| Compound | Space group | System | Method | Result |
|---|---|---|---|---|
| tetragonal FeMn4Ir | P4/mmm | - | ML-r2SCAN | −ε′/ε″ (633 nm) 0.0 |
| C13H15NbO5 | P-1 | - | ML-r2SCAN+rVV10 | gap to the next-higher conduction band 0.1 eV |
| La2AuGe3 | C2/m | - | ML-r2SCAN | L* value 75 |
| trigonal CaRh2P2 | P-3m1 | - | ML-r2SCAN | σ_abs/V for a small spherical nanoparticle in water at λ = 700–1350 nm 8.0 μm²/μm³ |
| tetragonal DyScOSe2 | P4/nmm | at a temperature of 300 K | ML-r2SCAN | thermal diffusivity of the lattice 3.2 mm²/s |
| La2Pt6GeSb | R-3m | - | ML-r2SCAN | resistivity–mean free path product along the best axis 17 ×10⁻¹⁶ Ω m² |
| CsInZnCl6 | P312 | - | ML-r2SCAN+rVV10 | electron mass parallel to the c-axis 0.9 mₑ |
| orthorhombic MnAu3 | Cmce | - | ML-r2SCAN | max. atomic-sphere spin moment ms 4.3 μB |
| rhombohedral CoSc2TiO6 | R3 | - | ML-r2SCAN+U | ratio of bulk to shear moduli (K/G) 2.4 |
| (1 1 0)-oriented tetragonal PrMgSn surface | I4/mmm | - | ML-r2SCAN | isotropic surface stress f (tensile positive) 0.6 N/m |
| scheelite-type ErAsO4 | - | - | ML-r2SCAN | lattice contribution to the static dielectric constant 8 |
| triclinic Zn15OsO16 | P1 | at a temperature of 300 K | ML-r2SCAN | median lifetime of heat-carrying phonons 34 ps |